Estimates, from a fitted model

# ML-estimated atomic volume Ω [Å^3]; ML-estimated incompressibility [GPa]
SiPdSe, 17.78 112
H5Cl2O13F2, 11.99 11.5
KEuSe2O6, 15.95 40.1
Ba3Bi6PbS13, 26.7 37.3
F6GaNb, 18.17 5.8
SmNiGe3, 18.03 98
Li2CuGe, 13.29 63
CsInW3O8, 13.79 120